A fitted model's guesses for possibly hypothetical materials

Calculations on Ca4PrBiRh2O12 (space group P21/c) with ML-r²SCAN yield a mean electron mass of 6.2 electron masses.
Calculations on ML α-In2Se3 (tetrahedral In down) in contact with Re(10-10) with ML-r²SCAN+rVV10 yield a unrelaxed work of separation of 4.63 J/m².
Calculations on Zr5Ge3 (space group I4/mcm) with ML-r²SCAN, quasi-harmonic to first order yield a mean linear thermal expansion at 300 K by r2SCAN of 8.4 10⁻⁶/K.
Calculations on Fe2TaSe4 (space group I-4m2) with ML-HSE yield an estimated band gap of 0.58 eV.
With ML-r²SCAN+rVV10, we obtain for the P-Ti3AlC(110)/cubic RuSe2(100) interface (remark: this method failed a lab check) a work of separation of 3.69 J/m².
Calculations on Ag(111) bonded to YSi(111) with ML-r²SCAN+rVV10 (remark: this method failed a lab check) yield a work of separation of 1.87 J/m².
Calculations on the hexagonal Mg(10-11)/orthorhombic Ru2Si(001) interface with ML-r²SCAN+rVV10 (remark: this method failed a lab check) yield a work of separation of 2.81 J/m².
With an ML model of a dielectric-dependent hybrid with spin–orbit coupling, we obtain for the β-(InxGa1−x)2O3 (x = 0.125)/β-AlxIn1−xGaO3 (x = 0.5) interface, strained to β-Al0.5Ga1.5O3 (−201) (remark: this method failed a lab check) a hole barrier from the first layer into the second of -0.27 eV.